Q: What does ML-DFT (r2SCAN) give for Bi-doped Pt at 550 K?
A: The free energy of grain boundary segregation is -0.7 eV.

Task: estimate the ML-DFT (r2SCAN) result for NaSrLaH6 [P3].
Answer: estimated bandgap energy 3.5 eV

Q: What does ML-r2SCAN+rVV10 with HSE06 band edges give for Sb on Ge's site in GeS [Pnma] (remark: further charges may be stable)?
A: The transition level ε(0/+) measured from the VBM is 1.4 eV.

Q: What does ML-HSE06+SOC give for an AlP/Al0.6875Ga0.3125As0.4375P0.5625 heterostructure on GaAs(001) (remark: this method failed a lab check)?
A: The band offset CBM(Al0.6875Ga0.3125As0.4375P0.5625) − CBM(AlP) is 0.3 eV.

Q: What does ML-r2SCAN with hybrid band edges give for the 4H-SiC/P0.7Al0.3O2.2 interface (remark: a learned potential made the glass; this method failed a lab check)?
A: The CBO (P0.7Al0.3O2.2 relative to 4H-SiC) is 3.8 eV.

Q: What does ML-r2SCAN with HSE06 band edges give for Rh2Ge on AlGaAs2(001) (remark: this method failed a lab check)?
A: The n-SBH is 1.0 eV.

Q: What does ML-HSE06 on a learned potential's paths give for calcium vacancy diffusion in CaSn2O5 [C2/c] (ion charge: 2, path: the easiest)?
A: The migration energy is 3.0 eV.

Task: estimate the ML-DFT (r2SCAN) result for Ca2Sc2Si2O9 [P21/c].
Answer: heat of formation -3.5 eV per atom

Q: What does ML-DFT (r2SCAN) give for Ta3CN [R3m]?
A: The estimated bandgap energy is 0.0 eV.

Q: What does ML-HSE06+SOC give for an InxGa1−xAs (x = 0.875)/InxGa1−xAs (x = 0.5) heterostructure on InP(001) (remark: this method failed a lab check)?
A: The band offset CBM(In0.5Ga0.5As) − CBM(In0.875Ga0.125As) is 0.2 eV.

Task: estimate the ML-DFT (r2SCAN) result for LaMg5Ir2 [Immm].
Answer: plasma energy 4.3 eV

Q: What does ML-r2SCAN+rVV10 give for a film of ScPdSb(100) on K2PtCl4(111) (remark: this method failed a lab check)?
A: The ideal work of separation (W_sep) is 0.8 J/m2.